These calculated values have been blurred a little, so none is exact.

With exchange and correlation described by approximate PBE0, the E(2+/0) - E$_{VBM}$ for a complex of interstitial hydrogen and interstitial hydrogen in ordered Hf$_{0.5}$Zr$_{0.5}$O$_{2}$ (Pc, #7, an ordered alloy) is about 4.1 eV.
For a complex of interstitial carbon and interstitial fluorine in Si-I, approximate HSE06 gives the E$_{b}$ for $\mathrm{C_{i}}$ (q = -1) + $\mathrm{F_{i}}$ (q = +1) → ($\mathrm{C_{i}}$–$\mathrm{F_{i}}$) (q = 0) (positive means attraction) as 2.56 eV.
Method: approximate r2SCAN+rVV10 with HSE06 band edges; property: valence band offset E$_{v}$(SnS) − E$_{v}$(PtSe$_{2}$); structure: PtSe2 on SnS (remark: this method failed a lab check: barrier for holes); value: 0.57 eV.
For a system consisting of Ga- or In-site Sn at the In$_{0.25}$Ga$_{0.75}$As-on-GaAs(001) interface (1.56×10¹⁴ per cm²), the approximate r²SCAN energy to transfer the dopant from the GaAs interior to the interface is -0.12 eV.
The approximate r2SCAN+rVV10 with HSE06 band edges data give the valence band offset E$_{v}$(SnSb$_{2}$Te$_{4}$) − E$_{v}$(Bi$_{2}$Al$_{4}$O$_{9}$) for R$\bar{3}$m SnSb$_{2}$Te$_{4}$(0001) on a Pbam Bi$_{2}$Al$_{4}$O$_{9}$(010) substrate as about 1.83 eV.
If you need the metastable E(-/2-) - E$_{VBM}$ for Ba on Hf's site next to Sc on Hf's site in monoclinic HfO2 (P21/c) (remark: the host may rearrange around Ba_Hf–Sc_Hf(-1)), approximate PBE0 gives 2.63 eV.
When Ta dissolved in Ru at 850 K is treated with approximate r²SCAN, the minimum segregation energy is -0.48 eV.
For Pnnm RuAs2(010) on F-43m SiGe(110), the conduction band offset E$_{c}$(RuAs$_{2}$) − E$_{c}$(SiGe) at the approximate r2SCAN+rVV10 with HSE06 band edges level of theory is about -1.17 eV.
The table lists the approximate r2SCAN+rVV10 with HSE06 band edges conduction band offset E$_{c}$(IrF$_{3}$) − E$_{c}$(GaP) for R$\bar{3}$c IrF$_{3}$(01$\bar{1}$2) on a F$\bar{4}$3m GaP(110) substrate as 0.8 eV.
Approximate HSE06 | a complex of a nitrogen dopant on an oxygen site and an yttrium dopant on a tin site in alpha-SnO (remark: N_O–Y_Sn(0) has rearranged away from the named sites) | E$_{b}$ for n-type limit, E$_{F}$ = E$_{c}$ (positive means attraction) | about 0.23 eV
The table lists the approximate r2SCAN+rVV10 with HSE06 band edges conduction band offset E$_{c}$(ZnSb) − E$_{c}$(PbZrO$_{3}$) for Pbca ZnSb(010) on a Pbam PbZrO$_{3}$(100) substrate as -1.79 eV.
The approximate r²SCAN number for the upper bound on the 3D migration barrier of molybdenum diffusing interstitially in zircon-type HfSiO$_{4}$ (I4$_{1}$/amd, #141, doubly positive, unpaired electrons: 2) is 2.74 eV.
The value we adopt for the approximate HSE06 energy at the top of the highest solute-atom jump of the aluminum–vacancy pair moving on the zinc sublattice in zincblende ZnS (F$\bar{4}$3m, #216, singly negative) is 2.08 eV.
System: a Bi$_{2}$Te$_{3}$/InSe heterobilayer; functional: approximate r2SCAN+rVV10 with HSE06 band edges; conduction band offset E$_{c}$(Bi$_{2}$Te$_{3}$) − E$_{c}$(InSe): about -1.11 eV.
The approximate r2SCAN+rVV10 functional places the unrelaxed work of separation W$_{sep}$ for monolayer GaS on Co(10-10) at about 0.61 J m-2.
Result for Al migration by the vacancy mechanism in Ag (Fm-3m, fcc, on Ag's site, paired with a vacancy of Ag), approximate r²SCAN level, diffusivity activation energy E$_{A}$: about 1.28 eV.
For boron diffusing interstitially in rocksalt TiN (Fm$\bar{3}$m, #225), the three-dimensional migration energy expected from approximate r²SCAN is about 1.27 eV.
Method: approximate r²SCAN; property: energy of vacancy formation; structure: the zinc–vacancy pair moving on the platinum sublattice in fcc Pt (Fm$\bar{3}$m, #225); value: about 0.51 eV.
